HgMgSeS (R3m), neutral Se vacancy, Se-rich by ML-r2SCAN+rVV10 -> E_f 1.56 eV
RuP3 (P-1), N replacing P by ML-HSE06 (remark: further charges may be stable) -> (-1/0) level relative to the valence band maximum 1.52 eV
amorphous silicon yttrium aluminum lanthanum oxide (Si0.36Y0.32Al0.27La0.05O1.68) by ML-r²SCAN (remark: a learned potential made the glass) -> zero-frequency dielectric constant 10.5
Dy3TaSi3O13 (C2221), interstitial O by ML-HSE06 (remark: further charges may be stable; 4f levels left out) -> (0/+1) level relative to the valence band maximum 1.27 eV
RbTlTe5 (Cm) by ML-r2SCAN+rVV10 -> predicted energy gap 0.42 eV
C24H31AlN9Tl (R3m) by ML-r2SCAN+rVV10 -> predicted energy gap 4.17 eV
Hg0.25Cd0.5625Mg0.1875Te/HgxCd1−xTe (x = 0.5625) heterostructure, coherently strained to (001)-oriented CdTe by ML-HSE06+SOC (remark: this method failed a lab check) -> valence-band edge of Hg0.25Cd0.5625Mg0.1875Te above that of Hg0.5625Cd0.4375Te -0.26 eV
Au (001) on Mo-terminated A15-structured Mo3Si (110) by ML-r2SCAN+rVV10 (remark: this method failed a lab check) -> W_sep 3.55 J m-2
amorphous Si72Y18Ti10 oxide by ML-r²SCAN (remark: a learned potential made the glass) -> predicted band gap including tail states 3.52 eV
Cs2TiSeS2 (Cmcm), H interstitial, growth conditions giving the lowest defect formation energy by ML-r2SCAN+rVV10 with HSE06 band edges (remark: further charges may be stable) -> defect formation energy at mid-gap 1.12 eV
1L-SnO/ZrTe2 interface by ML-r2SCAN+rVV10 -> ideal work of separation (unrelaxed) 0.21 J m-2
1L-WSe2/ZrSiS interface by ML-r2SCAN+rVV10 -> ideal work of separation (unrelaxed) 0.31 J m-2
BaGa2SnN4 (Pc), (010) surface plane by ML-r²SCAN -> ionization potential (IP) 3.91 eV
CdAmNiS3 (Cmcm) by ML-r2SCAN+rVV10 -> bulk modulus B0 63 GPa
Cd3Mo/a-ZrO2 gate stack by ML-r²SCAN (remark: a learned potential made the glass; this method failed a lab check) -> metal gate effective work function 3.91 eV
amorphous Te-As-Se (42 at.% As and 4 at.% Se, balance Te) by ML-r²SCAN (remark: a learned potential made the glass) -> zero-frequency dielectric constant 24.8